{"compound": "KTlMgBr4", "space_group": "I4mm", "method": "ML-r2SCAN", "m_h [m_0]": 1.68}
{"compound": "W4HfDy6BaO24", "space_group": "Pna2_1, no. 33", "method": "ML-r2SCAN", "m_h [m_0]": 8.2}
{"compound": "C8H12MgN8O4", "space_group": "P21/c", "method": "ML-r2SCAN+rVV10", "m_h [m_0]": 9.2}
{"compound": "C15H17N3O2", "space_group": "P2_1, no. 4", "method": "ML-r2SCAN+rVV10", "m_h [m_0]": 9.8}
{"compound": "ZrAs2S7", "space_group": "C2/c, no. 15", "method": "ML-r2SCAN", "m_h [m_0]": 2.14}
{"compound": "USr2Tl2S6", "space_group": "P-1, no. 2", "method": "ML-r2SCAN+rVV10", "m_h [m_0]": 1.50}
{"compound": "IrCoSr3O6", "space_group": "P-1, no. 2", "method": "ML-r2SCAN+U", "m_h [m_0]": 4.8}
{"compound": "C14H14IN3Cl3S", "space_group": "P-1, no. 2", "method": "ML-r2SCAN+rVV10", "m_h [m_0]": 9.2}
{"compound": "H17C15N2O5", "space_group": "P-1, no. 2", "method": "ML-r2SCAN+rVV10", "m_h [m_0]": 11.0}
{"compound": "Bi2SrB4O10", "space_group": "P-1, no. 2", "method": "ML-r2SCAN", "m_h [m_0]": 3.9}
{"compound": "SnPt2Hf2Ge", "space_group": "Pm, no. 6", "method": "ML-r2SCAN", "m_h [m_0]": 0.64}
{"compound": "MnMg3O2F6", "space_group": "P-3m1, no. 164", "method": "ML-r2SCAN+U+rVV10", "m_h [m_0]": 7.7}
{"compound": "CaSrSe2", "space_group": "R-3m, no. 166", "method": "ML-r2SCAN+rVV10", "m_h [m_0]": 0.75}
{"compound": "VO5Cl", "space_group": "Cc, no. 9", "method": "ML-r2SCAN+rVV10", "m_h [m_0]": 3.3}
{"compound": "CH8N3O3P", "space_group": "P2_1, no. 4", "method": "ML-r2SCAN", "m_h [m_0]": 10.7}
{"compound": "In2Mn3Sm6SrS16", "space_group": "Cmc2_1, no. 36", "method": "ML-r2SCAN", "m_h [m_0]": 8.3}
{"compound": "MnCaKCl5", "space_group": "C2/c, no. 15", "method": "ML-r2SCAN+U+rVV10", "m_h [m_0]": 6.2}
{"compound": "OsNa3H7", "space_group": "P4_2/mnm, no. 136", "method": "ML-r2SCAN", "m_h [m_0]": 19.2}
{"compound": "Cs4UO11C3", "space_group": "C2/c, no. 15", "method": "ML-r2SCAN", "m_h [m_0]": 22.9}
{"compound": "Mo2InLiO8", "space_group": "Pnma, no. 62", "method": "ML-r2SCAN", "m_h [m_0]": 4.5}
{"compound": "Ni2Ge20P2H33F11", "space_group": "P-3, no. 147", "method": "ML-r2SCAN+rVV10", "m_h [m_0]": 2.12}
{"compound": "C6H4F2O", "space_group": "P2_12_12_1, no. 19", "method": "ML-r2SCAN+rVV10", "m_h [m_0]": 8.8}
{"compound": "TaScO4", "space_group": "C2/c, no. 15", "method": "ML-r2SCAN", "m_h [m_0]": 2.16}
{"compound": "PbBa5Se6", "space_group": "C2/m, no. 12", "method": "ML-r2SCAN+rVV10", "m_h [m_0]": 2.53}